LiAl3SnSb2 (space group No. 44)
functional: ML-r2SCAN shifted to the HSE06 gap
photon energy at which the direct absorption coefficient reaches 1 μm⁻¹: 1.71 eV

Pd3Pt2S8 (space group No. 164)
functional: ML-r2SCAN+rVV10 shifted to the HSE06 gap
photon energy at which the direct absorption coefficient reaches 1 μm⁻¹: 1.61 eV

Bi2TeS2 (space group No. 62)
functional: ML-r2SCAN shifted to the HSE06 gap
photon energy at which the direct absorption coefficient reaches 1 μm⁻¹: 1.34 eV

SiAs2S5 (space group No. 14)
functional: ML-r2SCAN+rVV10 shifted to the HSE06 gap
photon energy at which the direct absorption coefficient reaches 1 μm⁻¹: 3.08 eV

K2U3O8(IO3)4 (space group No. 2)
functional: ML-r2SCAN shifted to the HSE06 gap+SOC
photon energy at which the direct absorption coefficient reaches 1 μm⁻¹: 3.68 eV

C12H8Br2MnN4 (space group Pnnm)
functional: ML-r2SCAN+rVV10 shifted to the HSE06 gap
photon energy at which the direct absorption coefficient reaches 1 μm⁻¹: 2.91 eV

Li4CoCr3O8 (space group No. 10)
functional: ML-r2SCAN+U shifted to the HSE06 gap
photon energy at which the direct absorption coefficient reaches 1 μm⁻¹: 4.26 eV

SrCaAc4S3O5 (space group No. 1)
functional: ML-r2SCAN shifted to the HSE06 gap
photon energy at which the direct absorption coefficient reaches 1 μm⁻¹: 4.15 eV

Sc2Ti2O5Se2 (space group No. 139)
functional: ML-r2SCAN shifted to the HSE06 gap
photon energy at which the direct absorption coefficient reaches 1 μm⁻¹: 2.13 eV

LaPrV4Bi2O16 (space group No. 2)
functional: ML-r2SCAN shifted to the HSE06 gap+SOC
photon energy at which the direct absorption coefficient reaches 1 μm⁻¹: 3.96 eV

K2WI4Cl2 (space group No. 12)
functional: ML-r2SCAN+U+rVV10 shifted to the HSE06 gap
photon energy at which the direct absorption coefficient reaches 1 μm⁻¹: 1.55 eV

Cu2BaSnO4 (space group No. 121)
functional: ML-r2SCAN+rVV10 shifted to the HSE06 gap
photon energy at which the direct absorption coefficient reaches 1 μm⁻¹: 1.85 eV

Fr2PaI6 (space group Fm-3m)
functional: ML-r2SCAN+rVV10 shifted to the HSE06 gap
photon energy at which the direct absorption coefficient reaches 1 μm⁻¹: 4.10 eV

MnSe2O8 (space group No. 147)
functional: ML-r2SCAN+U+rVV10 shifted to the HSE06 gap
photon energy at which the direct absorption coefficient reaches 1 μm⁻¹: 3.45 eV

Hg2Sb2O7 (space group Imma)
functional: ML-r2SCAN shifted to the HSE06 gap
photon energy at which the direct absorption coefficient reaches 1 μm⁻¹: 2.69 eV

MgScAsO (space group No. 26)
functional: ML-r2SCAN shifted to the HSE06 gap
photon energy at which the direct absorption coefficient reaches 1 μm⁻¹: 1.79 eV